Predictions of a model fitted to DFT:

ML-HSE06 hybrid DFT run on melt-quenched amorphous silicon-tellurium-selenium (29 at.% Si, 24 at.% Te and 47 at.% Se) (remark: a learned potential made the glass) finished: estimated band gap E_g excluding band-tail states = 2.36 eV
ML-r2SCAN+D3 run on melt-quenched amorphous silicon-arsenic-antimony (15 at.% Si, 80 at.% As and 5 at.% Sb) (remark: a learned potential made the glass) finished: estimated band gap E_g excluding band-tail states = 1.41 eV
ML-HSE06 hybrid DFT run on melt-quenched amorphous germanium-antimony-tellurium (32 at.% Ge, 11 at.% Sb and 57 at.% Te) (remark: a learned potential made the glass) finished: estimated band gap E_g excluding band-tail states = 1.20 eV
ML-r2SCAN+D3 run on amorphous Ge20As9S54Se17 (remark: a learned potential made the glass) finished: estimated band gap E_g excluding band-tail states = 2.23 eV